Output of a DFT surrogate (not calculations).

a P1 Pd1 Tm2(10-1) slab (P21/m, monoclinic) was studied in ML-RPBE, where its adsorption energy of CO by RPBE equals -1.09 eV.
The (10-10) surface of HfMgAlPd2Pt (P6/mmm) was studied in ML-DFT (r2SCAN), where its adsorption energy of F by r2SCAN equals -2.44 eV.
The (001) surface of Zr3Re2Cu (P4/mmm) was studied in an ML model of the study of adsorption in HSE06+D4 (starting from r2SCAN's structures), where its adsorption energy of OH by HSE06+D4 equals -1.89 eV.
Within ML-DFT (r2SCAN), an Al3 Si1 Zr2(11-20) slab (P63/mmc, hexagonal) is found to have an adsorption energy of N by r2SCAN of -1.88 eV.
The (311) surface of MnIn5O8 (F-43m) was studied in ML-DFT (r2SCAN), where its adsorption energy of CO by r2SCAN equals -0.67 eV.
The (100) surface of Ta14S5 (Pnma) was studied in ML-RPBE, where its adsorption energy of H by RPBE equals -0.98 eV.
a La2 O6 Pt1 Zn1(011) slab (P21/c, monoclinic) was studied in an ML model of the study of adsorption in HSE06 (starting from r2SCAN's structures), where its adsorption energy of O by HSE06 equals 2.45 eV.
A (010)-oriented surface of Ba2NiWO6 (barium nickel tungstate) (Pmm2, orthorhombic) was studied in ML-RPBE, where its adsorption energy of S by RPBE equals 0.35 eV.
Within ML-DFT (r2SCAN), the (210) surface of HfCuGe (Pnma) is found to have an adsorption energy of Cl by r2SCAN of -2.09 eV.
A (100)-oriented surface of BaZrO3 (barium zirconium oxide) (Pm-3m, cubic) was studied in ML-RPBE, where its adsorption energy of CO by RPBE equals -0.48 eV.
The (10-10) surface of Ba3Y3TaSi2O14 (P321) was studied in an ML model of the study of adsorption in HSE06+D4 (starting from r2SCAN's structures), where its adsorption energy of H by HSE06+D4 equals 0.36 eV.
a La2 Ni1 P1(104) slab (Amm2, orthorhombic) was studied in an ML model of the study of adsorption in HSE06 (starting from r2SCAN's structures), where its adsorption energy of O by HSE06 equals -2.58 eV.
an Ir1 S1 Zr1(021) slab (Cmcm, orthorhombic) was studied in an ML model of the study of adsorption in HSE06+D4 (starting from r2SCAN's structures), where its adsorption energy of N by HSE06+D4 equals -0.73 eV.
Within ML-RPBE, the (001) surface of Ir5Au3Te (P4/nmm) is found to have an adsorption energy of N by RPBE of 2.56 eV.
Within ML-DFT (r2SCAN), a Mn6 Nb1 V5(010) slab (Cmmm, orthorhombic) is found to have an adsorption energy of OH by r2SCAN of -1.89 eV.
The (100) surface of Mn3InN (Pm-3m) was studied in an ML model of the study of adsorption in HSE06+D4 (starting from r2SCAN's structures), where its adsorption energy of H by HSE06+D4 equals -0.31 eV.
Within ML-DFT (r2SCAN), the (111) surface of Mo5NiIr4 (P4/mmm) is found to have an adsorption energy of NH3 by r2SCAN of -1.20 eV.
an Au2 Be1 Se4 Si1(112) slab (I-4, tetragonal) was studied in an ML model of the study of adsorption in HSE06 (starting from r2SCAN's structures), where its adsorption energy of CO by HSE06 equals -0.63 eV.
The (10-12) surface of Pa2ZrN3 (P-3m1) was studied in ML-DFT (r2SCAN), where its adsorption energy of O by r2SCAN equals -2.32 eV.
Within an ML model of the study of adsorption in HSE06 (starting from r2SCAN+rVV10's structures), a Ba1 Cu1 Pu1 S3(011) slab (Cmcm, orthorhombic) is found to have an adsorption energy of O by HSE06 of 0.61 eV.
Within ML-RPBE, the (100) surface of LaCoSb (F-43m) is found to have an adsorption energy of CO by RPBE of -1.55 eV.
a B4 Ho2 Ni5(100) slab (C2/m, monoclinic) was studied in ML-RPBE, where its adsorption energy of CO by RPBE equals -1.61 eV.
Within ML-RPBE, the (105) surface of Mg2Nb6Zn5Rh (I4/mmm) is found to have an adsorption energy of CO by RPBE of -2.15 eV.
The (11-1) surface of Ga3AlO6 (Cm) was studied in an ML model of the study of adsorption in HSE06 (starting from r2SCAN's structures), where its adsorption energy of CO by HSE06 equals -0.48 eV.